Surrogate-model predictions

- wurtzite ZnO (P6₃mc), nearest-neighbor As_{O}–Fᵢ pair: estimated HSE06 E_b ((As_{O}-Fᵢ)⁺ from As_{O}⁺ + Fᵢ⁰, positive if bound) 1.98 eV